Predictions of a model fitted to DFT.

Compound  Symmetry  Case  Method  Remark  Result
MgIr  P21/c  -  ML-PBEsol with spin–orbit coupling  -  room-temperature resistivity 24 μΩ·cm
Ga$_{0.5625}$Al$_{0.4375}$As/Ga$_{0.6875}$In$_{0.3125}$P heterojunction (substrate: GaAs$_{0.34}$P$_{0.66}$(110))  -  -  ML-HSE06 with spin–orbit coupling  this method failed a lab check  conduction band offset E$_c$(In$_{0.3125}$Ga$_{0.6875}$P) − E$_c$(Al$_{0.4375}$Ga$_{0.5625}$As) 0.1 eV
Cs$_2$RbBi$_3$Te$_2$Se$_4$  P$\bar{1}$  $\mathrm{P_{Te}}$  ML-r2SCAN with HSE06 band edges  further charges may be stable  ε(0/-) − E$_v$ 0.5 eV
amorphous Ga$_{0.54}$Zn$_{0.46}$O$_x$  -  -  ML-r2SCAN+rVV10  a learned potential made the glass  elastic modulus 98 GPa
CoRh2  P-3m1  -  ML-r2SCAN, quasi-harmonic to first order  -  average linear CTE at 300 K (r2SCAN) 10 ×10⁻⁶ K⁻¹
F dissolved in Cu at 850 K  -  -  ML-r2SCAN  -  ΔG$_{seg}$ at grain boundaries -0.9 eV
Rb$_2$CeSmTe$_4$  I4/mmm  -  ML-r2SCAN+rVV10  -  effective mass of electrons 9 mₑ
AsB4BrCuH7O  C2/m  -  ML-HSE06  -  optical permittivity ε$_{opt}$ 3.2